Surrogate-model predictions

film of P63/mmc Ti3AlC2(0001) on P6/mmm YbSi2(11-20) / surrogate r2SCAN+rVV10 / work of separation (WoS): 3.15 J m⁻²
film of F-43m CuCl(110) on Immm CsS(101) / surrogate r2SCAN+rVV10 / work of separation (WoS): 0.31 J m⁻²
film of P43212 Y2Ge2O7(001) on Fm-3m MgO(100) / surrogate r2SCAN+rVV10 / work of separation (WoS): 0.95 J m⁻²
film of P63/mmc Ru(10-11) on P6/mmm TaB2(10-12) / surrogate r2SCAN+rVV10 / work of separation (WoS): 4.72 J m⁻²
film of R-3m La2GeI2(0001) on Cmc21 Sr2Nb2O7(010) / surrogate r2SCAN+rVV10 / work of separation (WoS): 0.26 J m⁻²
film of P-4m2 AlGaAs2(100) [zincblende (110)] on Pn-3m Ag2O(110) / surrogate r2SCAN+rVV10 / work of separation (WoS): 2.09 J m⁻²
film of Fm-3m Fe3Si(110) on Fm-3m Al(111) / surrogate r2SCAN+rVV10 / work of separation (WoS): 3.35 J m⁻²
Pb(111) in contact with monoclinic tungsten trioxide-type WO3(001) / surrogate r2SCAN+rVV10 (remark: this method failed a lab check: a work of adhesion's change between two substrates) / interfacial cleavage energy: 0.56 J m⁻²
Im-3m W(110) on Pm-3m MgAu(100) / surrogate r2SCAN+rVV10 / work of separation (WoS): 3.07 J m⁻²
Fdd2 Au2O3(010) on R-3m KErS2(0001) / surrogate r2SCAN+rVV10 / work of separation (WoS): 0.81 J m⁻²
film of P-4m2 Ga2AsP(001) [zincblende (100)] on Pm-3m KMgH3(100) / surrogate r2SCAN+rVV10 / work of separation (WoS): 0.92 J m⁻²
film of I4/mmm TiGa3(112) on R-3m Bi2Te2Se(0001) / surrogate r2SCAN+rVV10 (remark: this method failed a lab check: work of separation) / work of separation (WoS): 0.68 J m⁻²
film of R-3m GaGeTe(0001) on I4/mmm Ba2ZrO4(001) / surrogate r2SCAN+rVV10 / work of separation (WoS): 0.32 J m⁻²
film of F-43m CdTe(110) on Fm-3m CdF2(110) / surrogate r2SCAN+rVV10 / work of separation (WoS): 0.59 J m⁻²
P63/mmc Zn(0001) on Pm-3n Mo3Si(110) / surrogate r2SCAN+rVV10 / work of separation (WoS): 3.95 J m⁻²
film of Cmcm Pd3S(001) on P-3m1 PtTe2(0001) / surrogate r2SCAN+rVV10 / work of separation (WoS): 1.67 J m⁻²
film of P213 PtAl(111) on P63/mmc BN(0001) / surrogate r2SCAN+rVV10 (remark: this method failed a lab check: work of separation) / work of separation (WoS): 0.58 J m⁻²
film of Pm-3m BaNbO3(100) on C2/m As2Te3(100) / surrogate r2SCAN+rVV10 (remark: this method failed a lab check: work of separation) / work of separation (WoS): 0.82 J m⁻²
film of P63/mmc Er(10-10) on P-3m1 ZrSe2(0001) / surrogate r2SCAN+rVV10 (remark: this method failed a lab check: work of separation) / work of separation (WoS): 2.27 J m⁻²
film of P-4m2 Si3Ge(112) [diamond structure (110)] on P42/mnm ZnF2(110) / surrogate r2SCAN+rVV10 / work of separation (WoS): 1.2 J m⁻²
film of I41/amd Mo2N(001) on P63/mmc CrSb(10-10) / surrogate r2SCAN+rVV10 / work of separation (WoS): 2.33 J m⁻²
film of P42/mnm CrO2(100) on Fdd2 Sr3P4(110) / surrogate r2SCAN+rVV10 (remark: this method failed a lab check: work of separation) / work of separation (WoS): 1.52 J m⁻²
film of Im-3m Nb(100) on F-43m BN(100) / surrogate r2SCAN+rVV10 (remark: this method failed a lab check: work of separation) / work of separation (WoS): 3.72 J m⁻²
film of Pm-3m SrTiO3(100) on Fm-3m PbTe(110) / surrogate r2SCAN+rVV10 / work of separation (WoS): 0.62 J m⁻²
film of Pmmn Cu3Sn(100) on P-3m1 MgI2(0001) / surrogate r2SCAN+rVV10 (remark: this method failed a lab check: work of separation) / work of separation (WoS): 0.23 J m⁻²
film of Fm-3m Pt(111) on R-3m PtCoO2(01-12) / surrogate r2SCAN+rVV10 / work of separation (WoS): 2.37 J m⁻²
film of P4/mmm FePd(001) on P63mc MgTe(10-10) / surrogate r2SCAN+rVV10 (remark: this method failed a lab check: work of separation) / work of separation (WoS): 1.23 J m⁻²
film of Fdd2 Sr3As4(110) on Pna21 ZnCl2(100) / surrogate r2SCAN+rVV10 / work of separation (WoS): 0.96 J m⁻²
Ibam Ti6Ge5(110) on P21/m HfSe3(001) / surrogate r2SCAN+rVV10 (remark: this method failed a lab check: work of separation) / work of separation (WoS): 1.95 J m⁻²
Pnma SrRuO3(010) on I4/mmm Pt2Si(100) / surrogate r2SCAN+rVV10 / work of separation (WoS): 2.04 J m⁻²
film of P63/mmc Pm(0001) on Fd-3m LaMg2(100) / surrogate r2SCAN+rVV10 / work of separation (WoS): 1.92 J m⁻²
film of P-31m Ta2N(0001) on Pa-3 RuTe2(111) / surrogate r2SCAN+rVV10 (remark: this method failed a lab check: work of separation) / work of separation (WoS): 3.35 J m⁻²